Machine-learning estimates for materials that may not exist.

Hf<sub>10</sub>Ga<sub>3</sub>Mg<sub>3</sub> (P-62m) / ML-r2SCAN meta-GGA / density of states at the Fermi level with spin-orbit coupling 0.63 per eV per atom